Properties predicted by machine learning for materials that may not exist.

Calculations on YGa on AlSb(001) with ML-r2SCAN with HSE06 band edges (remark: this method failed a lab check) yield an electron barrier height of 0.7 eV.
Calculations on Zr3Si2 on diamond(110) with ML-r2SCAN with HSE06 band edges (remark: this method failed a lab check) yield an electron barrier height of 4.3 eV.
Calculations on YIr2 on F-terminated diamond(001) with ML-r2SCAN with HSE06 band edges (remark: this method failed a lab check) yield an electron barrier height of 0.6 eV.
With ML-r2SCAN with HSE06 band edges, we obtain for TaIr3 on Cd2SeTe(110) (remark: this method failed a lab check) an electron barrier height of -0.2 eV.
With ML-r2SCAN with HSE06 band edges, we obtain for ScIr on AlGaSb2(110) (remark: this method failed a lab check) an electron barrier height of 0.4 eV.
Calculations on Tl on GaN(10-10) with ML-r2SCAN with HSE06 band edges (remark: this method failed a lab check) yield an electron barrier height of 1.1 eV.
With ML-r2SCAN with HSE06 band edges, we obtain for Au on AlN(0001) (remark: this method failed a lab check) an electron barrier height of 2.5 eV.
Calculations on NbO on CdTe(110) with ML-r2SCAN with HSE06 band edges (remark: this method failed a lab check) yield an electron barrier height of 0.2 eV.
With ML-r2SCAN with HSE06 band edges, we obtain for PtSn4 on c-BN(001) (remark: this method failed a lab check) an electron barrier height of 3.3 eV.
With ML-r2SCAN with HSE06 band edges, we obtain for Fe3Si on Ga2AsSb(110) (remark: this method failed a lab check) an electron barrier height of 0.0 eV.
Calculations on ScIn3 on GaP(100) with ML-r2SCAN with HSE06 band edges (remark: this method failed a lab check) yield an electron barrier height of 0.8 eV.
Calculations on ScNi5 on Si(001), with segregated O with ML-r2SCAN with HSE06 band edges (remark: this method failed a lab check) yield an electron barrier height of 0.4 eV.
Calculations on Ca on AlGaN2(0001) with ML-r2SCAN with HSE06 band edges (remark: this method failed a lab check) yield an electron barrier height of 0.9 eV.
With ML-r2SCAN with HSE06 band edges, we obtain for Mo2N on AlGaSb2(110) (remark: this method failed a lab check) an electron barrier height of 0.4 eV.
With ML-r2SCAN with HSE06 band edges, we obtain for SrSi on diamond(100) (remark: this method failed a lab check) an electron barrier height of 4.1 eV.
With ML-r2SCAN with HSE06 band edges, we obtain for PdSn on diamond(110) (remark: this method failed a lab check) an electron barrier height of 4.1 eV.
Calculations on Ta2Co on c-BN(001) with ML-r2SCAN with HSE06 band edges (remark: this method failed a lab check) yield an electron barrier height of 3.2 eV.
With ML-r2SCAN with HSE06 band edges, we obtain for CoGa3 on ZnO(10-10) (remark: this method failed a lab check) an electron barrier height of -0.1 eV.
Calculations on YSn3 on O-terminated diamond(111) with ML-r2SCAN with HSE06 band edges (remark: this method failed a lab check) yield an electron barrier height of 4.5 eV.
Calculations on SrVO3 on ZnTe(001) with ML-r2SCAN with HSE06 band edges (remark: this method failed a lab check) yield an electron barrier height of 1.4 eV.
With ML-r2SCAN with HSE06 band edges, we obtain for LaB6 on GaSb(001) (remark: this method failed a lab check) an electron barrier height of 0.3 eV.
Calculations on IrSn2 on Si(111) with ML-r2SCAN with HSE06 band edges (remark: this method failed a lab check) yield an electron barrier height of 0.7 eV.
Calculations on PtSn2 on c-BN(001) with ML-r2SCAN with HSE06 band edges (remark: this method failed a lab check) yield an electron barrier height of 3.2 eV.
Calculations on MgIn on AlGaN2(0001) with ML-r2SCAN with HSE06 band edges (remark: this method failed a lab check) yield an electron barrier height of 1.9 eV.
With ML-r2SCAN with HSE06 band edges, we obtain for YGa6 on 4H-SiC(0001) (remark: this method failed a lab check) an electron barrier height of 1.2 eV.
Calculations on MgIr2 on GaAs(100) with ML-r2SCAN with HSE06 band edges (remark: this method failed a lab check) yield an electron barrier height of 0.6 eV.
With ML-r2SCAN with HSE06 band edges, we obtain for ScIn3 on GaN(0001) (remark: this method failed a lab check) an electron barrier height of 0.8 eV.
Calculations on TiB on Si(100) with ML-r2SCAN with HSE06 band edges (remark: this method failed a lab check) yield an electron barrier height of 0.3 eV.
Calculations on Ti4P3 on GaN(10-10) with ML-r2SCAN with HSE06 band edges (remark: this method failed a lab check) yield an electron barrier height of 0.8 eV.
With ML-r2SCAN with HSE06 band edges, we obtain for YIn3 on AlP(001) (remark: this method failed a lab check) an electron barrier height of 0.3 eV.
With ML-r2SCAN with HSE06 band edges, we obtain for Ta5B6 on α-Ga2O3(0001) (remark: this method failed a lab check) an electron barrier height of 0.4 eV.
With ML-r2SCAN with HSE06 band edges, we obtain for LaS on 6H-SiC(000-1) (remark: this method failed a lab check) an electron barrier height of 2.6 eV.